Surrogate-model predictions

{"compound": "monoclinic HfO2", "space_group": "P21/c", "system": "Co_i defect with the Y_Hf substitutional defect as its nearest neighbour", "method": "estimated HSE06", "remark": "shallow levels aren't counted", "-1/-2 thermodynamic level below the CBM [eV]": 0.39}
{"compound": "wurtzite GaN", "space_group": "P63mc", "system": "P on Ga's site next to a vacancy of N", "method": "ML-HSE06", "remark": "shallow levels aren't counted", "+2/+1 transition level relative to the CBM (downward) [eV]": 1.53}
{"compound": "MgO", "space_group": "Fm-3m", "system": "complex of substitutional Li on the Mg sublattice and a C interstitial", "method": "surrogate HSE06", "remark": "shallow levels aren't counted", "charge transition level (0/-1) below the conduction band minimum [eV]": 2.55}
{"compound": "α-quartz SiO2", "system": "substitutional B on the Si sublattice next to Nb on the Si site", "method": "estimated HSE06", "remark": "shallow levels aren't counted", "transition level below conduction band (0/-1) [eV]": 2.17}
{"compound": "zinc-blende InP", "space_group": "F-43m", "system": "In vacancy and the Zr-on-In substitution on neighbouring sites", "method": "ML-estimated HSE06", "remark": "shallow levels aren't counted", "CBM-referenced depth of ε(+1/0) [eV]": 1.09}
{"compound": "zinc-blende GaAs", "system": "sodium at a gallium site paired with strontium replacing a gallium atom", "method": "surrogate HSE06", "remark": "shallow levels aren't counted", "0/-1 transition level relative to the CBM (downward) [eV]": 1.12}
{"compound": "zinc-blende AlAs", "system": "nearest-neighbor pair of a Cl_i interstitial and Te in place of one As atom", "method": "ML-predicted HSE06", "remark": "shallow levels aren't counted", "+2/0 level below the conduction band minimum [eV]": 1.32}
{"compound": "cubic Sc2O3", "space_group": "Ia-3", "system": "nearest-neighbour pair of the Ni_i defect and the Cu_i defect", "method": "ML-predicted HSE06", "remark": "shallow levels aren't counted", "transition level below conduction band (+2/+1) [eV]": 2.55}
{"compound": "Hf0.5Zr0.5O2 in hafnia's polar orthorhombic form, with Hf and Zr in alternate (001) planes", "system": "Na_Zr-H_i complex", "method": "ML-HSE06", "remark": "shallow levels aren't counted", "transition level below conduction band (+2/+1) [eV]": 5.07}
{"compound": "3C-SiC", "space_group": "F-43m", "system": "Sn_Si-V_C complex", "method": "ML-estimated HSE06", "remark": "shallow levels aren't counted", "+2/+1 level below the conduction band minimum [eV]": 0.72}
{"compound": "rutile GeO2", "system": "P on Ge's site next to Sr on Ge's site", "method": "estimated HSE06", "remark": "shallow levels aren't counted", "+1/0 level below the conduction band minimum [eV]": 2.89}
{"compound": "α-Al2O3", "system": "P at an Al site next to a Na interstitial", "method": "surrogate HSE06", "remark": "shallow levels aren't counted", "charge transition level (+3/+1) below the conduction band minimum [eV]": 3.85}